These calculated values have been blurred a little, so none is exact

## LaAlO3, Cl_O with a neighbouring V_O with charge +3, rhombohedral
approximate r2SCAN results
remark: The guest and the vacancy have formal charges of one sign, so they may repel, and be kept together only by the definition
migration barrier (in all three dimensions): 0.57 eV

## beta-Ga2O3 (C2/m), first-neighbour pair formed by one O atom in an interstitial position and a single Si atom replacing Ga
approximate HSE06 results
neutral-state association energy: 1 eV

## θ-Al2O3, complex of a Ga atom occupying an Al site and substitutional Mg on the Al sublattice
approximate HSE06 results
complex binding energy for total charge 0: 0.14 eV

## hexagonal GaN, first-neighbour pair formed by the F_N substitutional defect and the Mg_Ga substitutional defect
approximate HSE06 results
binding energy (positive if they attract) (between neutral defects): 3.6 eV

## 4H-SiC, 1NN complex of the F_i defect with an empty Si lattice site
approximate HSE06 results
remark: v_Si–F_i can rearrange into a lower defect
transition level below conduction band (-2/-3): -0.09 eV

## B1 MgO, B substituting for Mg paired with N substituting for O
approximate HSE06 results
complex binding energy, B_Mg(+1) + N_O(-1) → B_Mg–N_O(0): 2.08 eV

## HfZrO4 (Pc), complex of substitutional Mg on the Hf sublattice and Y substituting for Hf, an ordered alloy
approximate HSE06 results
remark: the host may rearrange around Mg_Hf–Y_Hf(+1); Mg_Hf–Y_Hf can rearrange into a lower defect
transition level for +1/0 relative to the VBM: 0.69 eV

## BN, interstitial C atom in the -2 charge state, hexagonal
approximate HSE06 results
energy barrier for diffusion (excluding formation) (within the (0 0 1) plane): 1.27 eV

## monoclinic HfO2, one S atom in place of a host O atom with Mg on the Hf sublattice as its nearest neighbour
approximate HSE06 results
stabilization energy of the pair in Mg_Hf(-2) + S_O(0) → Mg_Hf–S_O(-2): 0.74 eV

## bixbyite Sc2O3, +2 state of mobile interstitial Mg
approximate HSE06 results
remark: 1 of the search's elastic bands or relaxations gave no result, which could hide a lower path
kinetic barrier to long-range diffusion (in all three dimensions): 1.85 eV

## alpha-quartz SiO2 (P3221), C_O-F_O pair
approximate HSE06 results
remark: C_O–F_O(-1) has rearranged away from the named sites
complex binding energy for total charge -1: 5.21 eV

## monoclinic ZrO2, 1NN complex of a vacancy on the O sublattice with Ga substituting for Zr
approximate HSE06 results
thermodynamic +2/+1 level above the valence band: 0.86 eV

## diamond cubic Si (Fd-3m), Au at a site normally held by Si directly beside C on the Si sublattice
approximate HSE06 results
pair binding energy (Au_Si(-1) + C_Si(0) → Au_Si–C_Si(-1)): 0.37 eV

## w-AlN, interstitial H adjacent to Li substituting for Al
approximate HSE06 results
binding energy of the pair in charge state -1: 2.67 eV

## C (Fd-3m), Ge on C's site next to P on C's site
approximate HSE06 results
fixed-charge binding energy (q = +1): -2.01 eV

## SnO (P4/nmm), Zr migration by the interstitial mechanism, tetragonal, charge +2
approximate HSE06 results
remark: In r2SCAN a form with the displaced host atom further from the guest, or the host further rearranged, lies up to 0.6 eV below the lowest compact form; The lowest form's or the saddle's largest moves, in the smaller cell and then in HSE06, add up to over 0.8 Å, so HSE06's value is less sure
activation energy for migration (within the (0 0 1) plane): 2.44 eV

## hexagonal La2O3, Ge on La's site next to interstitial H
approximate HSE06 results
remark: the host may rearrange around Ge_La–H_i(0)
neutral complex dissociation energy: 3.58 eV

## cubic Y2O3 (Ia-3), hafnium on the yttrium site paired with nitrogen replacing an oxygen atom
approximate HSE06 results
binding energy (attraction positive) for Hf_Y(+1) + N_O(+2) → Hf_Y–N_O(+3): -0.53 eV

## wurtzite ZnO, Ca(i) [+2]
approximate r2SCAN results
remark: In r2SCAN a form with the displaced host atom further from the guest, or the host further rearranged, lies up to 0.3 eV below the lowest compact form
migration barrier (within the (0 0 1) plane): 0.84 eV

## bixbyite In2O3, C on O's site next to Mg on In's site
approximate HSE06 results
remark: C_O–Mg_In(+3) has rearranged away from the named sites; the host may rearrange around C_O(+4)
stabilization energy of the pair in C_O(+4) + Mg_In(-1) → C_O–Mg_In(+3): 2.47 eV

## rutile SnO2, Sb substituting for Sn and substitutional Sb on the Sn site side by side
approximate HSE06 results
binding energy of the complex formed via Sb_Sn(+1) + Sb_Sn(+1) → Sb_Sn–Sb_Sn(+2): 0.08 eV

## GeO2 (P42/mnm), N migration by the vacancy mechanism, rutile, on O's site, paired with a vacancy of O, charge +1
approximate r2SCAN results
long-range migration barrier (in all three dimensions): 2.47 eV